ML-r2SCAN+rVV10 predicts that SmCuS2 (space group I4/mmm, No. 139) has a CBM effective mass of 0.4 m_0.

ML-r2SCAN+U gives Ni2FeRhO6 (space group R3) a B0 of 206 GPa.

ML-HSE06 with spin–orbit coupling predicts that InAs/MgSe0.25Te0.75, coherently strained to (001)-oriented InP (remark: this method failed a lab check) has a band offset CBM(MgSe0.25Te0.75) − CBM(InAs) of 1.4 eV.

ML-r2SCAN+rVV10 predicts that Ga12H18FeO6Sn (space group P-1, No. 2) has a predicted band-gap energy of 1.6 eV.

ML-DFT-r2SCAN gives Lu4Si7C10 (space group F-43m, No. 216) a heat of formation of -0.3 eV per atom.

ML-r2SCAN+rVV10 with HSE06 band edges predicts that the cubic LuRh2(110)/orthorhombic PtO2(110) interface (remark: this method failed a lab check) has a ΦBn of 0.9 eV.

ML-r2SCAN+rVV10 predicts that F-43m GaAs(110) on P41212 TeO2(100) (remark: this method failed a lab check) has a separation work of 0.5 J m-2.

ML-DFT-r2SCAN predicts that a neutral missing copper atom in Pd2CuAl4 (space group P4/mmm, No. 123) (Cu-rich) has a formation enthalpy of 0.9 eV.

ML-DFT-r2SCAN predicts that the (10-10) facet of Ti2ZnV3 (space group P63/mmc, No. 194) has a workfunction of 3.9 eV.

ML-DFT-HSE06 gives Cs2CuNbS4 (space group Fddd, No. 70) an optical permittivity ε_opt of 3.9.

ML-DFT-r2SCAN predicts that GdSb3O6 (space group P6322, No. 182) has a B0 of 32 GPa.

ML-DFT-r2SCAN gives PrY2AlAg2Sn2 (space group Cmmm, No. 65) (remark: 4f levels left out) a predicted band-gap energy of 0.0 eV.

ML-DFT-HSE06 predicts that Hf7Sc30Sn7N31 (space group P63/mmc) has a predicted band-gap energy of 0.0 eV.

ML-r2SCAN+rVV10 gives BaAu2SnSb (space group P63/mmc, No. 194) a predicted band-gap energy of 0.0 eV.

ML-HSE06 on a learned potential's paths predicts that Y migration by the vacancy mechanism in YNbO4 (space group I41/a) (charge: 3, path: the easiest) has an activation energy for migration of 2.8 eV.

ML-DFT-r2SCAN predicts that a film of crystalline MoNbC2 on HfO2, interfacial oxygen 2 nm⁻² (remark: a learned potential made the glass; this method failed a lab check) has an effective work function (EWF) of 5.2 eV.